Estimates from a network trained on simulations for possibly hypothetical materials

* amorphous Te72La18Ta10 oxide: ML-r2SCAN (remark: a learned potential made the glass) estimated electronic band gap taking tail states into account 2.6 eV
* 74.2GeO₂·25.8Al₂O₃ glass: ML-r2SCAN (remark: a learned potential made the glass) estimated electronic band gap taking tail states into account 3.6 eV
* amorphous Y60Al30Si10 oxide: ML-HSE06 (remark: a learned potential made the glass) estimated electronic band gap taking tail states into account 5.2 eV
* La₀.₅₅Si₀.₄₅O₁.₀₅N₀.₄₅ glass: ML-HSE06 (remark: a learned potential made the glass) estimated electronic band gap taking tail states into account 4.1 eV
* amorphous Y51Al30Si12La7 oxide: ML-HSE06 (remark: a learned potential made the glass) estimated electronic band gap taking tail states into account 5.3 eV
* amorphous Ge23Sb13S64: ML-HSE06 (remark: a learned potential made the glass) estimated bandgap energy with band tails omitted 2.9 eV
* (SiO₂)₀.₉₄₂(Y₂O₃)₀.₀₅₈ glass: ML-HSE06 (remark: a learned potential made the glass) estimated electronic band gap taking tail states into account 6.1 eV
* 47.5SiO₂·28.2SrO·13Al₂O₃·11.3MgO glass: ML-HSE06 (remark: a learned potential made the glass) estimated electronic band gap taking tail states into account 5.4 eV
* Ge₂₅Si₂₄Se₅₁ glass: ML-r²SCAN+D3 (remark: a learned potential made the glass) estimated bandgap energy with band tails omitted 1.7 eV
* Si₀.₆₃Ti₀.₃₇O₁.₀₂₁N₀.₆₅₃ glass: ML-HSE06 (remark: a learned potential made the glass) estimated electronic band gap taking tail states into account 2.9 eV
* As₂₅Sb₁₇Se₅₈ glass: ML-r²SCAN+D3 (remark: a learned potential made the glass) estimated bandgap energy with band tails omitted 1.6 eV
* Si₀.₉₂Mg₀.₀₈O₁.₃₀₃N₀.₄₁₁ glass: ML-r2SCAN (remark: a learned potential made the glass) estimated electronic band gap taking tail states into account 3.8 eV